ML-r²SCAN+rVV10 predicts that amorphous Lu2O3-La2O3-ZrO2-SiO2 (24.6 mol% ZrO2, 18 mol% La2O3 and 11.5 mol% SiO2, balance Lu2O3) (remark: a learned potential made the glass) has a per-atom formation energy of -3.7 eV atom⁻¹. an ML model of a dielectric-dependent hybrid with spin–orbit coupling gives the interface of PbZrO3 with BiGaO3 on CaZr0.5Ge0.5O3(001) (remark: this method failed a lab check) a conduction-band edge of BiGaO3 above that of PbZrO3 of 0.1 eV. ML-r²SCAN+rVV10 gives Rb4Li3AlAs2Te2 (space group Pccm) a K0 of 23 GPa. ML-r²SCAN gives the (010) facet of Sr4Sn3O10 (space group #42) (from the bulk band edges) a valence band maximum below the vacuum level of 4.8 eV.